Estimated by a model fitted to DFT

Q: What does ML-r²SCAN+rVV10 give for Ir(100) on ScSe(100)?
A: The ideal work of separation is 3.44 J/m^2.

Q: What does ML-r²SCAN+rVV10 give for Ta2C(10-10) on Gd2BiO2(103)?
A: The ideal work of separation is 2.93 J/m^2.